Estimated by a model fitted to DFT

surrogate DFT-HSE06 run on zinc-blende SiGe (F-43m), Au on Ge's site next to interstitial vanadium (V, which isn't a vacancy), an ordered alloy (remark: shallow levels aren't counted) finished: (-/0) thermodynamic transition level above the valence band edge = 0.81 eV
ML-HSE06 run on bixbyite Sc2O3, N-on-O substitution in the first coordination shell of a single Mo atom replacing Sc finished: binding energy of the complex formed via Mo_Sc(0) + N_O(-1) → Mo_Sc–N_O(-1) = 0.5 eV
ML-estimated HSE06 run on monoclinic HfO2, Nb-on-Hf substitution immediately neighbouring the As_Hf substitutional defect (remark: shallow levels aren't counted) finished: +2/0 level relative to the VBM = 3.09 eV
estimated r2SCAN run on Cu2O (Pn-3m), iron migration by the interstitial mechanism, cuprite, charge +1 finished: migration enthalpy = 0.51 eV
ML-predicted HSE06 run on 4H-SiC, one S atom in place of a host Si atom immediately neighbouring substitutional Mo on the C site finished: binding energy (positive if they attract) (Mo_C(+2) + S_Si(+2) → Mo_C–S_Si(+4)) = -1.3 eV
ML-predicted r2SCAN run on WS2 (P63/mmc), interstitially diffusing Sr in charge state +2, bulk 2H finished: kinetic barrier to long-range diffusion = 1.57 eV
ML-predicted r2SCAN run on ZrO2, mobile interstitial Ga with charge +3, tetragonal finished: migration barrier = 1.98 eV
surrogate r2SCAN run on GaP, Hf(i) in the +1 charge state, zinc-blende finished: migration barrier = 1.74 eV